Estimates from a network trained on simulations for real and hypothetical materials.

## KTa0.25Sb0.75O3/Na0.5Ag0.5TaO3 on NaSbO3(001)
an ML model of a dielectric-dependent hybrid+SOC results
remark: this method failed a lab check
electron barrier from the first layer into the second: 0.81 eV